# Output of a DFT surrogate for real and hypothetical materials (not simulated directly)

ML-DFT (r2SCAN) run on PtSn on diamond(001) finished: interface energy per unit area = 4.63 J/m²
ML-r2SCAN+rVV10 run on ZrY2Sb [Pnma, #62], Sb/Zr site exchange, charge: 0 finished: swap energy ΔE_swap for two nearby atoms = 1.69 eV
ML-hybrid DFT (HSE06) run on CuLaCaTeS2 [Cmcm, #63] finished: predicted energy band gap = 1.60 eV
ML-DD-RSH-CAM run on BeHgTe2 [I-42d, #122], Be interstitial (remark: further charges may be stable) finished: (-/0) level relative to the valence band maximum = 1.72 eV
ML-DFT (r2SCAN) run on a-Sc0.61Ge0.22Ti0.17Ox (remark: a learned potential made the glass) finished: formation energy per atom (ΔEf) = -3.10 eV atom⁻¹
ML-HSE06+SOC run on interface of Ga0.1875In0.8125As with In0.25Ga0.75As0.4375P0.5625, (110) orientation, at the in-plane lattice constant of GaAs (remark: this method failed a lab check) finished: VBO (In0.8125Ga0.1875As relative to In0.25Ga0.75As0.4375P0.5625) = 0.57 eV
ML-DFT (r2SCAN) run on In4Zn18YBa [P-31m, #162] finished: electrical resistivity at 300 K = 25.7 uOhm cm
ML-HSE06+SOC run on interface of Al0.5625Ga0.4375As0.0625Sb0.9375 with Ga0.375In0.625As, (110) orientation, at the in-plane lattice constant of InAs (remark: this method failed a lab check) finished: CBO (In0.625Ga0.375As relative to Al0.5625Ga0.4375As0.0625Sb0.9375) = -1.37 eV